A fitted model's guesses for real and hypothetical materials (not simulated directly).

When CoSi2 on top of α-Ga2O3(0001) is calculated with ML-r²SCAN, the interfacial energy is -0.38 J m-2.
When Sr2Pd4O9F2 in #12 is calculated with ML-r²SCAN (remark: without LO-TO splitting), the highest Γ-point phonon frequency is 676 cm^-1.
We ran ML-r2SCAN+rVV10 with HSE06 band edges on monolayer SnO on Ni(111) (remark: this method failed a lab check) and found that its n-type barrier height is 1.67 eV.
We ran ML-r²SCAN on mercury nickel sulfide (HgNi2S3) in #164 (T = 300 K) and found that its monoisotopic lattice thermal conductivity is 2.77 W m-1 K-1.
When Ge0.49Te0.3As0.21 glass is calculated with ML-r2SCAN+rVV10 (remark: a learned potential made the glass), the Young's modulus E is 37.5 GPa.
When vacancy-mediated C self-diffusion in lithium hafnium titanium carbide (LiHf10TiC10) in #12 (path: the easiest) is calculated with ML-r2SCAN on a learned potential's paths, the migration energy ΔE_m is 4.17 eV.
When NbCuAs2O3F7 in #2 is calculated with ML-r²SCAN (remark: without LO-TO splitting), the highest Γ-point phonon frequency is 931 cm^-1.
When one barium and one strontium atom with their lattice sites swapped in barium strontium tin oxide (Ba4SrSn3O12) in #229 (charge: 0) is calculated with ML-r²SCAN, the swap energy ΔE_swap for two nearby atoms is 1.31 eV.